1L ZrNCl in contact with Cd(10-10) by ML-r2SCAN+rVV10 with HSE06 band edges (remark: this method failed a lab check) → electron barrier 0.16 eV
tetragonal Nb₄MgSi (space group P4/mcc), (332) face by ML-r2SCAN meta-GGA → surface energy 2.16 J/m2